Estimated by a model fitted to DFT

{"formula": "Fm-3m Au(110) on Cmcm ScGe2(021)", "xc": "ML-estimated r2SCAN+rVV10", "work of separation [J/m²]": 2.33}
{"formula": "R-3c Ga2O3(0001) on F-43m AlSb(111)A", "xc": "ML-estimated r2SCAN+rVV10", "work of separation [J/m²]": 1.83}
{"formula": "β-silicon nitride-type Si3N4(10−10) with a Cu(001) overlayer", "xc": "ML-estimated r2SCAN+rVV10", "remark": "this method failed its lab check", "work of separation [J/m²]": 1.96}
{"formula": "δ-Ni2Si(001) on a B2 HoRh(100) substrate", "xc": "ML-estimated r2SCAN+rVV10", "work of separation [J/m²]": 4.54}
{"formula": "orthorhombic PdSi(011) on a tetragonal TiGa3(101) substrate", "xc": "ML-estimated r2SCAN+rVV10", "work of separation [J/m²]": 2.39}
{"formula": "In(101) on YPO4(100) (zircon structure)", "xc": "ML-estimated r2SCAN+rVV10", "remark": "this method failed a lab check: a work of adhesion's change between two substrates", "work of separation [J/m²]": 0.47}
{"formula": "trigonal Ce2N2Se(01-11) on an orthorhombic MgSiN2(100) substrate", "xc": "ML-estimated r2SCAN+rVV10", "work of separation [J/m²]": 1.44}
{"formula": "P-31m Ta2N(10-10) on C2/m NbTe2(10-1)", "xc": "ML-estimated r2SCAN+rVV10", "work of separation [J/m²]": 1.86}
{"formula": "P-3m1 ZrTe2(0001) on I41/amd CaCrO4(101)", "xc": "ML-estimated r2SCAN+rVV10", "remark": "this method failed a lab check: work of separation", "work of separation [J/m²]": 0.29}
{"formula": "tetragonal CuAl2(101) on a rhombohedral KLaTe2(01-12) substrate", "xc": "ML-estimated r2SCAN+rVV10", "remark": "this method failed a lab check: work of separation", "work of separation [J/m²]": 0.77}
{"formula": "Pm-3m LaB6(111) on P63/mmc Be(0001)", "xc": "ML-estimated r2SCAN+rVV10", "work of separation [J/m²]": 2.25}
{"formula": "Pm-3m Pd3Sn(100) on I4/mmm CaO2(001)", "xc": "ML-estimated r2SCAN+rVV10", "remark": "this method failed a lab check: work of separation", "work of separation [J/m²]": 1.27}